Estimates for ideal, clean interfaces

compound  theory  remark  result
ZnTe(110) [F-43m] deposited on MnO(100) [Fm-3m]  ML-predicted r2SCAN+rVV10  -  work of interfacial separation 0.42 J/m²
BiOCl(001) [P4/nmm] deposited on LaAlO3(110) [Pm-3m]  ML-predicted r2SCAN+rVV10  -  work of interfacial separation 0.37 J/m²
NiAl(110)–MgWO4(−111) interface  ML-predicted r2SCAN+rVV10  this method failed a lab check: a work of adhesion's change between two substrates  work of separation (WoS) 0.93 J/m²
Rh(001) on MgB2(10−11) (aluminium diboride structure)  ML-predicted r2SCAN+rVV10  this method has passed no lab check, and failed one on pairs that react  work of separation (WoS) 4.47 J/m²
ThRh3(100) [Pm-3m] deposited on BaO2H2(001) [P21/c]  ML-predicted r2SCAN+rVV10  this method failed a lab check: work of separation  work of interfacial separation 1.06 J/m²
V3Sn(111) [Pm-3n] deposited on NaYS2(0001) [R-3m]  ML-predicted r2SCAN+rVV10  this method failed a lab check: work of separation  work of interfacial separation 1.08 J/m²
CuI(0001)B [P63mc] deposited on InGaN2(010) [Pmc21] [wurtzite (10-10)]  ML-predicted r2SCAN+rVV10  -  work of interfacial separation 0.37 J/m²
NiB(010) [Cmcm] deposited on AuSn4(010) [Ccce]  ML-predicted r2SCAN+rVV10  -  work of interfacial separation 1.59 J/m²